Compound, Space group, Functional, Vibrational Helmholtz energy A_vib at 1000 K [meV per atom]
SrAgBiSe3, P2_1/m, ML-r2SCAN, -524